Machine-learning estimates, not calculations

Compound; Method; Remark; Separation work [J m⁻²]
tetragonal Ir3Si(101)/cubic PtSn2(111) junction; ML-estimated r²SCAN+rVV10; -; 2.4
trigonal Ti3O(10-10)/α-V3S(101) junction; ML-estimated r²SCAN+rVV10; -; 3.9
Fm-3m Cu(100) on P63/mcm Nb5N6(0001); ML-estimated r²SCAN+rVV10; -; 2.2
tetragonal Si3Ge(210) [diamond structure (310)]/monoclinic La2Si2O7(001) junction; ML-estimated r²SCAN+rVV10; -; 1.7
δ-Ni2Si(100)/cubic Si(110) junction; ML-estimated r²SCAN+rVV10; this method failed a lab check: work of separation; 3.6
zinc-blende AlSb(110)/cubic NaF(100) junction; ML-estimated r²SCAN+rVV10; -; 0.2
hexagonal Hf2S(0001)/AlB2-type YSi2(10-10) junction; ML-estimated r²SCAN+rVV10; -; 3.6
cubic V3Sb(110)/cubic MgAu(110) junction; ML-estimated r²SCAN+rVV10; -; 2.9
rhombohedral RbNdO2(0001)/orthorhombic CaSO4(001) junction; ML-estimated r²SCAN+rVV10; -; 0.4
tetragonal Nb3B2(110)/hexagonal ScB2(11-20) junction; ML-estimated r²SCAN+rVV10; -; 4.4
fcc Pd(100)/hexagonal BaAg5(11-21) junction; ML-estimated r²SCAN+rVV10; -; 2.7
cubic LiZn(110)/bcc Na(110) junction; ML-estimated r²SCAN+rVV10; -; 1
cubic NbC(100)/tetragonal NbTe4(111) junction; ML-estimated r²SCAN+rVV10; -; 0.7
C2/m NiPS3(001) on Fd-3m ZnFe2O4(111); ML-estimated r²SCAN+rVV10; -; 0.7
cubic LaN(100)/cubic ZnGa2O4(100) junction; ML-estimated r²SCAN+rVV10; -; 1.7
I4/mmm Rb2HgO2(001) on Pm-3m BaZrO3(100); ML-estimated r²SCAN+rVV10; -; 1.9
c-BN(110)/skutterudite CoSb3(110) junction; ML-estimated r²SCAN+rVV10; -; 0.9
cubic Ca(111)/hexagonal Mo2GaC(0001) junction; ML-estimated r²SCAN+rVV10; -; 2.5
body-centered tetragonal In(110)/zinc-blende AlSb(110) junction; ML-estimated r²SCAN+rVV10; this method failed a lab check: work of separation; 0.8
fcc Rh(111)/monoclinic ZnV2O6(001) junction; ML-estimated r²SCAN+rVV10; this method failed a lab check: work of separation; 1.3
hexagonal Cr2AlC(10-10)/TaN(10-10) (P-6m2) junction; ML-estimated r²SCAN+rVV10; -; 1.7
1T'-MoTe2(001)/AlB2-type YbSi2(11-20) junction; ML-estimated r²SCAN+rVV10; -; 0.7
trigonal SiTe2(01-11)/rhombohedral Bi4Se3(0001) junction; ML-estimated r²SCAN+rVV10; -; 0.3
CsCl-type SmRh(110)/tetragonal CuGaSe2(101) junction; ML-estimated r²SCAN+rVV10; this method failed a lab check: work of separation; 1.9